Q: What does ML-HSE give for AgBSe2 (space group C2/c)?
A: The electronic permittivity is 6.73.

Task: estimate the ML-r²SCAN result for orthorhombic V2Cr2MgS8 (space group No. 44).
Answer: electronic permittivity 10.7